These calculated values have been blurred a little, so none is exact

m-HfO2, nearest-neighbor pair of W at a Hf site and C at an O site
functional: approximate HSE06
remark: the host may rearrange around C_O–W_Hf(+7); C_O–W_Hf(+7) may not be converged; C_O–W_Hf(+5) has rearranged away from the named sites; C_O–W_Hf can rearrange into a lower defect
ε(+7/+5) referenced to the valence band edge: 1.87 eV